Surrogate-model predictions

{"compound": "film of V3S(101) on ScGe(001)", "method": "ML-predicted r²SCAN+rVV10", "interfacial work of separation [J/m2]": 2.8}
{"compound": "film of Nb4AlC3(0001) on CdAs2(110)", "method": "ML-predicted r²SCAN+rVV10", "remark": "this method failed a lab check: work of separation", "interfacial work of separation [J/m2]": 2.6}
{"compound": "R-3c AlF3(10-14) on Fm-3m K2Te(110)", "method": "ML-predicted r²SCAN+rVV10", "interfacial work of separation [J/m2]": 0.6}
{"compound": "film of Ag(111) on VRh3(100)", "method": "ML-predicted r²SCAN+rVV10", "interfacial work of separation [J/m2]": 3.3}
{"compound": "film of NiSi(111) on NaRhO2(10-14)", "method": "ML-predicted r²SCAN+rVV10", "remark": "this method failed a lab check: work of separation", "interfacial work of separation [J/m2]": 2.4}
{"compound": "film of YbHg(110) on Pd(110)", "method": "ML-predicted r²SCAN+rVV10", "interfacial work of separation [J/m2]": 3.5}
{"compound": "film of Al(110) on Bi2In4S9(100)", "method": "ML-predicted r²SCAN+rVV10", "remark": "this method failed a lab check: work of separation", "interfacial work of separation [J/m2]": 0.7}
{"compound": "WO3(010) covered by Ce(111)", "method": "ML-predicted r²SCAN+rVV10", "remark": "this method failed a lab check: a work of adhesion's change between two substrates", "interfacial work of separation [J/m2]": 3.1}
{"compound": "film of TaRu(101) on Ti3Se4(10-10)", "method": "ML-predicted r²SCAN+rVV10", "interfacial work of separation [J/m2]": 1.8}
{"compound": "I4/mmm TiAl3(101) on Pm-3m HfRu(110)", "method": "ML-predicted r²SCAN+rVV10", "interfacial work of separation [J/m2]": 3.8}
{"compound": "Fd-3m Pd13Te3(111) on Fm-3m PtSn2(111)", "method": "ML-predicted r²SCAN+rVV10", "interfacial work of separation [J/m2]": 2.6}
{"compound": "film of CsF(110) on tetragonal BaTiO3(100)", "method": "ML-predicted r²SCAN+rVV10", "interfacial work of separation [J/m2]": 0.9}
{"compound": "P63/mmc Cr2AlC(0001) on Pnma LaFeO3(110)", "method": "ML-predicted r²SCAN+rVV10", "remark": "this method failed a lab check: work of separation", "interfacial work of separation [J/m2]": 2.1}
{"compound": "film of Cu15Si4(110) on Pt5Se4(001)", "method": "ML-predicted r²SCAN+rVV10", "interfacial work of separation [J/m2]": 2.1}
{"compound": "film of PtAl(111) on TiS2(0001)", "method": "ML-predicted r²SCAN+rVV10", "remark": "this method failed a lab check: work of separation", "interfacial work of separation [J/m2]": 1.3}
{"compound": "film of NiB(010) on HfSe3(001)", "method": "ML-predicted r²SCAN+rVV10", "remark": "this method failed a lab check: work of separation", "interfacial work of separation [J/m2]": 0.8}
{"compound": "film of Ta(110) on Cu3Sn(100)", "method": "ML-predicted r²SCAN+rVV10", "interfacial work of separation [J/m2]": 3.6}
{"compound": "film of Au(110) on HgCdO2(11-1)", "method": "ML-predicted r²SCAN+rVV10", "remark": "this method failed a lab check: work of separation", "interfacial work of separation [J/m2]": 1.1}
{"compound": "film of AgAlTe2(110) on ZnF2(101)", "method": "ML-predicted r²SCAN+rVV10", "interfacial work of separation [J/m2]": 0.7}
{"compound": "Fm-3m Pd(110) on P-3m1 CaCd2Sb2(0001)", "method": "ML-predicted r²SCAN+rVV10", "remark": "this method failed a lab check: work of separation", "interfacial work of separation [J/m2]": 2.7}
{"compound": "film of NbSb2(20-1) on Y4C5(110)", "method": "ML-predicted r²SCAN+rVV10", "interfacial work of separation [J/m2]": 1.7}
{"compound": "Pnma Co2Si(100) on Pm-3m SrHg(110)", "method": "ML-predicted r²SCAN+rVV10", "interfacial work of separation [J/m2]": 2.5}
{"compound": "film of Cu(111) on SiO2(101) (P41212)", "method": "ML-predicted r²SCAN+rVV10", "remark": "this method failed a lab check: work of separation", "interfacial work of separation [J/m2]": 1.7}
{"compound": "Cmcm Pd3Te2(010) on Fm-3m Au(110)", "method": "ML-predicted r²SCAN+rVV10", "interfacial work of separation [J/m2]": 2}